Estimated by a model fitted to DFT

| Compound | Symmetry | Case | Method | Remark | Result |
|---|---|---|---|---|---|
| 4H-SiC | P63mc | Se on Si's site next to vanadium (V, which isn't a vacancy) on Si's site | estimated hybrid DFT (HSE06) | shallow levels aren't counted | (2+/+) CTL above the VBM 1.07 eV |
| polar orthorhombic HfO2 | - | Sc on the Hf site paired with a Ta atom occupying a Hf site | estimated HSE06 | - | binding energy evaluated at the conduction band's bottom -0.54 eV |
| sphalerite ZnSe | - | interstitial Zn with interstitial F as its nearest neighbour | ML-HSE06 | - | charge-conserving binding energy for F_i(-1) + Zn_i(+2) → F_i–Zn_i(+1) 1.04 eV |
| SiGe, ordered as zinc blende (the real alloy is random) | - | Mg_Si substitutional defect with substitutional Lu on the Ge site as its nearest neighbour | ML-estimated HSE06 | shallow levels aren't counted | transition level above valence band (-1/-2) 0.99 eV |
| rutile SnO2 | P42/mnm | V_O-C_i complex | ML-estimated HSE06 | - | complex binding energy, v_O(0) + C_i(+2) → v_O–C_i(+2) 1.62 eV |
| alpha-Al2O3 | R-3c | Be-on-Al substitution immediately neighbouring substitutional Be on the Al site | ML-estimated HSE06 | - | binding energy of the complex formed via Be_Al(0) + Be_Al(0) → Be_Al–Be_Al(0) 0.83 eV |
| wurtzite BeO | P63mc | Cu_Be-Hf_Be pair | ML-predicted HSE06 | - | binding energy (positive if they attract) (Cu_Be(-1) + Hf_Be(0) → Cu_Be–Hf_Be(-1)) 0.93 eV |
| hexagonal La2O3 | - | one Al atom in place of a host La atom and one Fe atom in place of a host La atom on neighbouring sites | estimated HSE06 | shallow levels aren't counted | location of ε(+1/0) above the valence band edge 1.01 eV |